Estimated by a model fitted to DFT

I4/mcm W2B(101) on Pnma BaH2(011); estimated r2SCAN+rVV10 (remark: this method failed a lab check: work of separation); W_sep: 1.88 J m-2
hexagonal VB2(10-12)/trigonal CaZn2As2(0001); estimated r2SCAN+rVV10 (remark: this method failed a lab check: work of separation); W_sep: 2.08 J m-2
body-centered cubic Na(110)/hexagonal MoN(11-20); estimated r2SCAN+rVV10; W_sep: 1.39 J m-2
P63/mmc V2AlC(0001) on Fm-3m Cs2PtCl6(100); estimated r2SCAN+rVV10 (remark: this method failed a lab check: work of separation); W_sep: 0.66 J m-2
F-43m GaAs(111)A on F-43m AlP(111)A; estimated r2SCAN+rVV10; W_sep: 1.69 J m-2
I4/mmm In(101) on Fd-3m CoAl2O4(111); estimated r2SCAN+rVV10 (remark: this method failed a lab check: work of separation); W_sep: 1.18 J m-2
tetragonal CuAl2(101)/cubic ZrOS(110); estimated r2SCAN+rVV10 (remark: this method failed a lab check: work of separation); W_sep: 1.16 J m-2
α-GaF3(10-14)/orthorhombic BeSiN2(010); estimated r2SCAN+rVV10; W_sep: 2.43 J m-2
orthorhombic WTe2(001)/SiC(111)B (F-43m); estimated r2SCAN+rVV10 (remark: this method failed a lab check: work of separation); W_sep: 0.78 J m-2
Imm2 Cu2SnTe3(010) on P-3m1 Ag2F(10-10); estimated r2SCAN+rVV10; W_sep: 0.72 J m-2
BN(110) (zinc blende structure) with a Ta(110) overlayer; estimated r2SCAN+rVV10 (remark: this method failed its lab check); W_sep: 3 J m-2
cubic AuZn(111)/cubic CdF2(111); estimated r2SCAN+rVV10 (remark: this method failed a lab check: work of separation); W_sep: 0.76 J m-2
cubic ScAl3(110)/tetragonal ZnGeAs2(101); estimated r2SCAN+rVV10 (remark: this method failed a lab check: work of separation); W_sep: 1.58 J m-2
orthorhombic perovskite SrNbO3(010)/orthorhombic CaZrO3(010); estimated r2SCAN+rVV10 (remark: this method failed a lab check: work of separation); W_sep: 2.74 J m-2
cubic BaO(100)/orthorhombic SrHfO3(001); estimated r2SCAN+rVV10; W_sep: 0.63 J m-2
hexagonal La(0001)/hexagonal BaAg5(10-10); estimated r2SCAN+rVV10; W_sep: 2.12 J m-2
face-centered cubic Al(100)/rhombohedral NaN3(11-20); estimated r2SCAN+rVV10 (remark: this method failed a lab check: work of separation); W_sep: 0.37 J m-2
tetragonal Ba4As2O(001)/ferroelectric orthorhombic HfO2(100); estimated r2SCAN+rVV10; W_sep: 1.06 J m-2
Pnma Ni2Si(101) on Pnma PtSi(101); estimated r2SCAN+rVV10; W_sep: 3.55 J m-2
body-centered cubic Mo(110)/rhombohedral CaPtF6(01-12); estimated r2SCAN+rVV10 (remark: this method failed a lab check: work of separation); W_sep: 2.93 J m-2
I4/mcm Mo2B(001) on I41/amd TiO2(112); estimated r2SCAN+rVV10 (remark: this method failed a lab check: work of separation); W_sep: 2.37 J m-2
cubic Cu3Au(100)/tetragonal ZrH2(112); estimated r2SCAN+rVV10; W_sep: 2.46 J m-2
tetragonal Nb5Te4(110)/orthorhombic BaCu2S2(001); estimated r2SCAN+rVV10 (remark: this method failed a lab check: work of separation); W_sep: 0.99 J m-2
tetragonal CsAuCl3(112)/B3 AlSb(110); estimated r2SCAN+rVV10; W_sep: 1.09 J m-2